Update: Fe5Ge2 (iron germanide) ML-estimated isotropic shear modulus is 59 GPa.

Update: AgCd2F10Sb ML-estimated isotropic shear modulus is 17 GPa.

Update: AlCl4CsI4Os ML-estimated isotropic shear modulus is 5.0 GPa.

Update: GaMn2O16P5 ML-estimated isotropic shear modulus is 34 GPa.